# A fitted model's guesses

ML-r2SCAN+rVV10 predicts that melt-quenched amorphous SnAsTe (atomic ratio Sn:As:Te = 7:25:68) (remark: a learned potential made the glass) has an elastic modulus of 20.4 GPa.

ML-r2SCAN+rVV10 predicts that a-W0.53Ti0.3Al0.17O2.445 (remark: a learned potential made the glass) has an elastic modulus of 52.6 GPa.

ML-DFT-r2SCAN gives a-NiTaB (atomic ratio Ni:Ta:B = 63:30:7) (remark: a learned potential made the glass; the modulus is about 15% above a fully relaxed glass's) an elastic modulus of 151 GPa.

ML-r2SCAN+rVV10 gives amorphous Si82P13Mg5 oxide (remark: a learned potential made the glass) an elastic modulus of 65 GPa.

ML-r2SCAN+rVV10 predicts that melt-quenched amorphous Si22.3Ca10.9Al4.5O62.3 (remark: a learned potential made the glass) has an elastic modulus of 72 GPa.

ML-r2SCAN+rVV10 gives melt-quenched amorphous In17.7W13.9O68.4 (remark: a learned potential made the glass) an elastic modulus of 66 GPa.

ML-DFT-r2SCAN gives a-ZrTaSi (atomic ratio Zr:Ta:Si = 79:6:15) (remark: a learned potential made the glass; the modulus is about 15% above a fully relaxed glass's) an elastic modulus of 90 GPa.

ML-r2SCAN+rVV10 gives melt-quenched amorphous Al10.7Y10.3Ta7.8Si6.7O64.5 (remark: a learned potential made the glass) an elastic modulus of 105 GPa.

ML-r2SCAN+rVV10 predicts that melt-quenched amorphous Ga15.8Sn12In9.8O62.4 (remark: a learned potential made the glass) has an elastic modulus of 121 GPa.

ML-r2SCAN+rVV10 gives melt-quenched amorphous Hf23.3Si8.1Y2.4O66.3 (remark: a learned potential made the glass) an elastic modulus of 123 GPa.

ML-r2SCAN+rVV10 predicts that a-B0.41Al0.39Sr0.2O1.4 (remark: a learned potential made the glass) has an elastic modulus of 64 GPa.

ML-DFT-r2SCAN predicts that melt-quenched amorphous ZrBP (atomic ratio Zr:B:P = 9:77:14) (remark: a learned potential made the glass; the modulus is about 15% above a fully relaxed glass's) has an elastic modulus of 195 GPa.

ML-r2SCAN+rVV10 gives melt-quenched amorphous Bi29.8Hf4.5Nb3.4O62.3 (remark: a learned potential made the glass) an elastic modulus of 51.5 GPa.

ML-r2SCAN+rVV10 predicts that amorphous As33Sb7S33Te27 (remark: a learned potential made the glass) has an elastic modulus of 17.9 GPa.

ML-r2SCAN+rVV10 gives melt-quenched amorphous AlBNH (atomic ratio Al:B:N:H = 11:19:22:48, ρ = 1.959 g/cm³) (remark: a learned potential made the glass) an elastic modulus of 109 GPa.

ML-r2SCAN+rVV10 predicts that melt-quenched amorphous GeSbTe (atomic ratio Ge:Sb:Te = 18:19:63) (remark: a learned potential made the glass) has an elastic modulus of 21.8 GPa.

ML-r2SCAN+rVV10 gives melt-quenched amorphous Mg19.9Zn15.8Si9.5O54.8 (remark: a learned potential made the glass) an elastic modulus of 102 GPa.

ML-r2SCAN+rVV10 gives melt-quenched amorphous Hf28.3Pb10.3Si2.5O33N25.9 (remark: a learned potential made the glass) an elastic modulus of 114 GPa.

ML-DFT-r2SCAN predicts that amorphous Fe85B11Lu4 (remark: a learned potential made the glass; the modulus is about 15% above a fully relaxed glass's) has an elastic modulus of 143 GPa.

ML-r2SCAN+rVV10 gives melt-quenched amorphous Al22.7K12.2Si6.5La2.2O56.4 (remark: a learned potential made the glass) an elastic modulus of 62 GPa.

ML-r2SCAN+rVV10 gives melt-quenched amorphous Ba33.6Al15.8O37.5N13.2 (remark: a learned potential made the glass) an elastic modulus of 50.9 GPa.

ML-DFT-r2SCAN gives Fe0.51Co0.25Ta0.09B0.15 metallic glass (remark: a learned potential made the glass; the modulus is about 15% above a fully relaxed glass's) an elastic modulus of 169 GPa.

ML-r2SCAN+rVV10 gives melt-quenched amorphous Si19.8Al18.3O51.3N10.5 (remark: a learned potential made the glass) an elastic modulus of 126 GPa.

ML-r2SCAN+rVV10 predicts that amorphous Sn51In49 oxide (remark: a learned potential made the glass) has an elastic modulus of 118 GPa.

ML-r2SCAN+rVV10 predicts that amorphous Zn70Ni30 oxynitride with 9% N (remark: a learned potential made the glass) has an elastic modulus of 89 GPa.

ML-r2SCAN+rVV10 gives melt-quenched amorphous Mg3Si7 (ρ = 2.189 g/cm³) (remark: a learned potential made the glass) an elastic modulus of 86 GPa.

ML-r2SCAN+rVV10 gives melt-quenched amorphous GeSeS (atomic ratio Ge:Se:S = 30:39:31) (remark: a learned potential made the glass) an elastic modulus of 14.0 GPa.

ML-DFT-r2SCAN gives amorphous Fe69P31 (remark: a learned potential made the glass; the modulus is about 15% above a fully relaxed glass's) an elastic modulus of 155 GPa.

ML-r2SCAN+rVV10 gives melt-quenched amorphous Sn24.8Ga4W2.6Ge1.7O66.9 (remark: a learned potential made the glass) an elastic modulus of 117 GPa.

ML-r2SCAN+rVV10 gives melt-quenched amorphous GeSeS (atomic ratio Ge:Se:S = 25:38:37) (remark: a learned potential made the glass) an elastic modulus of 12.6 GPa.

ML-r2SCAN+rVV10 predicts that amorphous Ti38Ca33Mo29 oxide (remark: a learned potential made the glass) has an elastic modulus of 73 GPa.

ML-DFT-r2SCAN predicts that a-CoFeB (atomic ratio Co:Fe:B = 72:13:15) (remark: a learned potential made the glass; the modulus is about 15% above a fully relaxed glass's) has an elastic modulus of 169 GPa.